Q: What does ML-r2SCAN give for Ta<sub>3</sub>Sc<sub>2</sub>GdN<sub>6</sub> in Pmm2?
A: The E<sub>f</sub> is -1.7 eV/atom.

Task: estimate the ML-r2SCAN+rVV10 result for HfNaRbTeO<sub>6</sub> in F-43m.
Answer: E<sub>f</sub> -2.3 eV/atom

Q: What does ML-r2SCAN+rVV10 give for GaNO<sub>4</sub> in Cmcm?
A: The E<sub>f</sub> is -1.1 eV/atom.

Q: What does ML-HSE06 give for GaSc<sub>2</sub>LiO<sub>5</sub> in P6<sub>3</sub>/mmc?
A: The E<sub>f</sub> is -2.9 eV/atom.